Surrogate-model predictions (not simulated directly).

Calculations on the (103) surface of Cs2NaYbPo3Br9Cl6 [P-1] with ML-r²SCAN+rVV10 yield an ionization potential (IP) of 5.13 eV.